Output of a DFT surrogate for possibly hypothetical materials (not simulated directly).

Q: What does ML-r2SCAN+rVV10 give for HfSi2 (021)/orthorhombic BaTiO3 (100) (remark: this method failed a lab check)?
A: The ideal work of separation (W_sep) is 1.48 J m⁻².

Task: estimate the ML-r2SCAN+rVV10 with HSE06 band edges result for antisite Sb on the Al sublattice in In2AlSb3 (space group I-4m2, tetragonal) (remark: further charges may be stable).
Answer: E(0/+1) - E_VBM 0.59 eV

Q: What does an ML model of a dielectric-dependent hybrid + SOC give for the LaAl0.5Lu0.5O3/SrHf0.25Ti0.75O3 heterojunction on a (001) YInO3 substrate (remark: this method failed a lab check)?
A: The valence band offset of LaAl0.5Lu0.5O3 with respect to SrHf0.25Ti0.75O3 is 0.09 eV.

Task: estimate the ML model of a dielectric-dependent hybrid + SOC result for the PbZrO3/BiGaO3 heterojunction on a (001) BaSnO3 substrate (remark: this method failed a lab check).
Answer: valence band offset of PbZrO3 with respect to BiGaO3 0.00 eV

Task: estimate the ML-r2SCAN result for O in Ti at 550 K.
Answer: free energy change per solute atom on segregation from the bulk to grain boundaries -0.09 eV

Task: estimate the ML-r2SCAN+rVV10 result for tetragonal YSi2 (103)/AlAs (110) (remark: this method failed a lab check).
Answer: ideal work of separation (W_sep) 0.87 J m⁻²

Q: What does ML-r2SCAN give for the YSn3/In2AsP (110) interface?
A: The interfacial energy σ is 0.05 J m⁻².

Task: estimate the ML-r2SCAN+rVV10 with HSE06 band edges result for Hf (0001) bonded to LaPO4 (001).
Answer: electron barrier height 2.38 eV

Task: estimate the ML-r2SCAN result for a neutral Te vacancy in TiAsTe (space group Immm) (Te-rich).
Answer: defect formation enthalpy ΔHf 1.95 eV

Task: estimate the ML-r2SCAN with HSE06 band edges result for Co at the Ge position in Ge5Si11 (space group Cm, monoclinic) (remark: further charges may be stable).
Answer: E(-1/0) - E_VBM 0.61 eV

Task: estimate the ML-r2SCAN+U+rVV10 result for Ni(NO3)2·2H2O (space group P21/c, monoclinic).
Answer: predicted band gap 3.66 eV

Q: What does ML-HSE06 give for N at the S position in InS (space group R3m, rhombohedral) (remark: further charges may be stable)?
A: The E(-1/0) - E_VBM is 0.58 eV.